Estimated by a model fitted to DFT

formula & space group & case & method & result \\
\hline
wurtzite BeO & - & interstitial Fe next to an extra, interstitial Li atom & ML-predicted HSE06 & neutral complex dissociation energy 1.61 eV \\
monoclinic HfO2 & - & substitutional yttrium on the hafnium sublattice paired with a missing hafnium atom & ML-HSE06 & equilibrium binding energy at the conduction band's bottom -0.62 eV \\
zinc-blende SiGe & - & F on Ge's site next to interstitial O, an ordered alloy & ML-predicted HSE06 & binding energy (positive if they attract) (Fermi level at the conduction band's bottom) 1.45 eV \\
wurtzite AlN & P63mc & As_N substitutional defect in the first coordination shell of substitutional Y on the Al site & ML-predicted HSE06 & binding energy of the +3 complex 0.81 eV \\
wurtzite GaN & - & Sr on Ga's site next to interstitial Ga & surrogate HSE06 & binding energy when E_F lies at mid-gap 2.83 eV \\
theta-Al2O3 & C2/m & 1NN complex of Cl occupying one O site with Se substituting for O & surrogate HSE06 & binding energy for all-neutral constituents 0.42 eV \\
bixbyite In2O3 & - & Ca substituting for In immediately neighbouring Ge at a site normally held by In & ML-estimated HSE06 & pair binding energy at total charge +1 0.4 eV \\
4H-SiC & - & complex of one Bi atom in place of a host C atom and interstitial Na at nearest-neighbour separation & ML-predicted HSE06 & energy gain upon Bi_C(+1) + Na_i(+1) → Bi_C–Na_i(+2) -0.07 eV \\
bixbyite Sc2O3 & - & single Nb atom replacing Sc and Be on the Sc sublattice on neighbouring sites & surrogate HSE06 & pair binding energy (Be_Sc(0) + Nb_Sc(+2) → Be_Sc–Nb_Sc(+2)) 0.41 eV \\
antiferrodistortive SrTiO3 & - & single Zn atom replacing Ti paired with N occupying one O site at nearest-neighbour distance & ML-estimated HSE06 & complex binding energy, N_O(+5) + Zn_Ti(-2) → N_O–Zn_Ti(+3) 1.24 eV \\
zinc-blende InP & F-43m & zinc substituting for indium beside fluorine substituting for phosphorus & estimated HSE06 & binding energy (attraction positive) for F_P(+2) + Zn_In(-1) → F_P–Zn_In(+1) 1.06 eV \\
hexagonal La2O3 & - & complex of As at an O site and Ta on the La site & ML-predicted HSE06 & binding energy for E_F pinned at the conduction band's bottom 0.94 eV \\